ML estimates for real and hypothetical materials (not calculations)

At the ML-r2SCAN level, La2MgGe2 (R-3m, no. 166) shows a bulk resistivity at room temperature of 82 μΩ·cm.
According to ML-PBEsol+SOC, SmVSb3 (Pbcm, no. 57) has a bulk resistivity at room temperature of 52 μΩ·cm.
According to ML-r2SCAN, YRu2Ga2 (I4/mmm, no. 139) has a bulk resistivity at room temperature of 30.1 μΩ·cm.
At the ML-r2SCAN level, Pd5InSi (P4/mmm) shows a bulk resistivity at room temperature of 7.9 μΩ·cm.
At the ML-PBEsol+SOC level, Pd2GeSn (F-43m) shows a bulk resistivity at room temperature of 20.8 μΩ·cm.
According to ML-PBEsol, GdB13 (Fm-3c, no. 226) has a bulk resistivity at room temperature of 16.6 μΩ·cm.
At the ML-r2SCAN level, CuNiTe2 (P-4m2, no. 115) shows a bulk resistivity at room temperature of 32.9 μΩ·cm.
According to ML-r2SCAN, TiNb2N2 (P4/mbm, no. 127) has a bulk resistivity at room temperature of 37.3 μΩ·cm.
At the ML-r2SCAN level, Ni4Ge (I4/m) shows a bulk resistivity at room temperature of 10.8 μΩ·cm.
At the ML-r2SCAN level, YZrNi2Al2 (P-6m2, no. 187) shows a bulk resistivity at room temperature of 39.8 μΩ·cm.
According to ML-PBEsol, Ca3La5Sb4 (P4/nmm) has a bulk resistivity at room temperature of 70 μΩ·cm.
At the ML-r2SCAN level, TiNbB4 (P6/mmm) shows a bulk resistivity at room temperature of 7.2 μΩ·cm.
At the ML-r2SCAN level, PrPd2Ga3 (P6/mmm) shows a bulk resistivity at room temperature of 18.6 μΩ·cm.
At the ML-PBEsol level, Eu2Pa2O7 (Fd-3m, no. 227) shows a bulk resistivity at room temperature of 89 μΩ·cm.
At the ML-r2SCAN level, Co7Ni6Pt9 (Pm, no. 6) shows a bulk resistivity at room temperature of 7.4 μΩ·cm.
According to ML-r2SCAN, Ag3Hg3MoSe7 (P4/mmm, no. 123) has a bulk resistivity at room temperature of 122 μΩ·cm.